Machine-learning estimates, not calculations

ML-predicted r2SCAN+rVV10 predicts that a B2 HoRh(111)/orthorhombic PdGe(101) stack has a work of separation per unit area of 3.12 J m⁻².
ML-predicted r2SCAN+rVV10 gives a 1T'-MoTe$_{2}$(001)/hexagonal Nb$_{3}$S$_{4}$(10$\bar{1}$0) stack a work of separation per unit area of 1.08 J m⁻².
ML-predicted r2SCAN+rVV10 gives a cubic MgPd(111)/cubic KZnF$_{3}$(110) stack (remark: this method failed a lab check: work of separation) a work of separation per unit area of 1.1 J m⁻².
ML-predicted r2SCAN+rVV10 gives a tetragonal Zr$_{5}$Te$_{4}$(100)/orthorhombic Ni$_{3}$B(011) stack a work of separation per unit area of 2.45 J m⁻².
ML-predicted r2SCAN+rVV10 predicts that an orthorhombic Cu$_{3}$Sn(100)/monoclinic Ag$_{2}$ZnSiO$_{4}$(010) stack (remark: this method failed a lab check: work of separation) has a work of separation per unit area of 1.35 J m⁻².
ML-predicted r2SCAN+rVV10 predicts that P4/mmm PdHg(110) on Pmmn Cu3Sn(001) has a work of separation per unit area of 1.85 J m⁻².
ML-predicted r2SCAN+rVV10 predicts that F-43m ZnTe(110) on Fm-3m K2Se(110) has a work of separation per unit area of 0.48 J m⁻².
ML-predicted r2SCAN+rVV10 predicts that the HfO$_{2}$(110) (polar orthorhombic hafnia type)/Au(111) interface (remark: this method failed a lab check: a work of adhesion's change between two substrates) has an interface separation energy of 1.03 J m⁻².